P4/mmm TiAl(001) on P-3m1 CaZn2P2(0001) by ML-r2SCAN+rVV10 with HSE06 band edges (remark: this method failed a lab check) -> barrier height ΦBn 0.56 eV
Ca2N contact to WSSe monolayer (S side down) by ML-r2SCAN+rVV10 with HSE06 band edges (remark: this method failed a lab check) -> barrier height ΦBn 0.49 eV
YZrCd2InPt2 (P4/mmm) by ML-r2SCAN -> shear modulus 42.1 GPa
BaTi0.75Sn0.25O3/Sr0.5Ba0.5TiO3 heterostructure, pseudomorphic on SrTiO3(001) by an ML model of a dielectric-dependent hybrid with spin–orbit coupling (remark: this method failed a lab check) -> valence band offset (BaSn0.25Ti0.75O3 relative to Ba0.5Sr0.5TiO3) -0.32 eV